As for Hf<sub>3</sub>N<sub>5</sub>Sb, its ML-estimated formation enthalpy is -1.38 eV/atom.

Exercise 4. Use the fact that the ML-estimated Young's modulus of Hf<sub>0.3</sub>Ta<sub>0.7</sub>C<sub>0.94</sub> is 542 GPa.